Machine-learning estimates, not calculations

According to ML-estimated HSE06, Ag on Si's site next to P on C's site in 4H-SiC (remark: shallow levels aren't counted) has a ε(0/-1) measured down from the conduction band edge of 1.91 eV.